According to ML-r2SCAN meta-GGA, a (203̄)-oriented PtOsRu₆Ti₆ surface (C2/m) has a surface energy of 2.86 J/m2.

At the ML-HSE06+SOC level, GaP0.9375Sb0.0625/GaAs0.25P0.75 on Al0.125Ga0.875As(001) (remark: this method failed a lab check) shows a hole barrier from the first layer into the second of 0.05 eV.

At the ML-r2SCAN meta-GGA level, a-Al₂O₃ with a Bi₃Rh metal gate (remark: a learned potential made the glass) shows a unrelaxed work of separation of 0.15 J/m².

At the ML-r2SCAN meta-GGA level, Cr₈PtPb₇O₃₂ (P1) shows a bulk modulus of 38.7 GPa.

At the ML-r2SCAN meta-GGA level, Ca3Mg6Cu2NiSe12 (P-1) shows an estimated band gap of 0.16 eV.

According to ML-r2SCAN+rVV10 with HSE06 band edges, a cubic Pd₃Sn(110) contact to cubic BeS(110) (remark: this method failed a lab check) has an electron barrier of 1.87 eV.

At the ML-HSE06 hybrid DFT level, Pr on Pb's site in PbO (Pbcm) (remark: further charges may be stable; 4f levels left out) shows a transition level above valence band (+1/0) of 3.03 eV.

According to ML-HSE06+SOC, the Hg₀.₆₂₅Mg₀.₃₇₅S/InP heterojunction, (001) orientation, at the in-plane lattice constant of Zn₀.₂₅Cd₀.₇₅Se (remark: this method failed a lab check) has an electron barrier from the first layer into the second of 0.44 eV.